At the ML-r2SCAN level, CCa2Co2Ru2 (space group No. 12) shows a density of 5.83 g/cm³.